Learned estimates of DFT results (not calculations)

amorphous Si43Ta31Y26 oxide by ML-DFT-r2SCAN (remark: a learned potential made the glass) => formation energy E_f -3.15 eV/atom
Au(100) [Fm-3m]/ScAlCO(01-12) [R-3m] contact by ML-r²SCAN+rVV10 with HSE06 band edges (remark: this method failed a lab check) => n-type barrier height 0.88 eV
tetragonal SrMg4Co2 (P42/mnm, tetragonal) by ML-DFT-r2SCAN => plasma frequency ω_p 2.83 eV
Y7InMo8O28 (P4/mmm), O migration by the vacancy mechanism, path: the easiest by ML-r²SCAN on a learned potential's paths => migration barrier 0.68 eV
Fm-3m SrSe(100) on P63mc BeO(10-10) by ML-r²SCAN+rVV10 with HSE06 band edges => valence band discontinuity ΔE_v (positive if higher in the film) 3.14 eV
monoclinic Rb3PuBr6 (P21/c, monoclinic), (100) surface plane by ML-r²SCAN+U => surface energy 0.14 J m-2
cubic CSiAl (F-43m, cubic), (110) surface plane by ML-r²SCAN+rVV10 => work function Φ 4.33 eV
amorphous Al59Si27Ba14 oxide by ML-r²SCAN+rVV10 (remark: a learned potential made the glass) => ΔE_f -3.19 eV/atom
cubic UTa12 (Fm-3m, cubic) by ML-DFT-r2SCAN => bulk modulus B_0 190 GPa
PbI2(0001) [P63mc] [4H polytype]/CuGaSe2(110) [I-42d] interface by ML-r²SCAN+rVV10 (remark: this method failed a lab check) => work per unit area to separate the interface into two free surfaces 0.18 J m-2
RbI(100) [Fm-3m] deposited on NaYS2(10-14) [R-3m] by ML-r²SCAN+rVV10 with HSE06 band edges => valence band discontinuity ΔE_v (positive if higher in the film) -0.56 eV
tetragonal CsKTe (P4/nmm, tetragonal) by ML-r²SCAN+rVV10 => average lattice thermal conductivity κ_L at 300 K without isotope scattering (Boltzmann transport equation, r2SCAN) 0.84 W/(m K)